Surrogate-model predictions

| crystal | symmetry | case | theory | result |
|---|---|---|---|---|
| hafnon, HfSiO4 | - | P on Si's site next to S on O's site | surrogate HSE06 | fixed-charge binding energy (q = -3) 1.47 eV |
| wurtzite ZnO | - | complex of a single Zn interstitial and Nb at a site normally held by Zn at nearest-neighbour separation | estimated HSE06 | complex binding energy with E_F at the valence band's top -2.25 eV |
| wurtzite AlN | - | complex of a vacancy on the Al sublattice and the V_Al defect at nearest-neighbour separation | ML-HSE06 | binding energy (positive if they attract) (v_Al(0) + v_Al(+1) → v_Al–v_Al(+1)) 0.83 eV |
| α-quartz SiO2 | - | nearest-neighbor pair of a C_i interstitial and a C_Si substitution | ML-estimated HSE06 | binding energy with the Fermi level at the conduction band's bottom 1.62 eV |
| InGaZnO4 | P2/m | 1NN complex of Sn on the Ga sublattice with Fe on the In sublattice, an ordered alloy | estimated HSE06 | binding energy (positive if they attract) (between neutral defects) 0.76 eV |
| wurtzite GaN | - | extra, interstitial Be atom beside Sn at a Ga site | ML-estimated HSE06 | binding energy with the Fermi level at the conduction band's bottom 0.06 eV |
| Cu2O | Pn-3m | Cl on O's site next to Si on O's site | surrogate HSE06 | charge-conserving binding energy for Cl_O(+1) + Si_O(0) → Cl_O–Si_O(+1) 0.16 eV |
| bixbyite In2O3 | - | Sc_In-V_In pair | ML-HSE06 | charge-neutral pair binding energy 0.28 eV |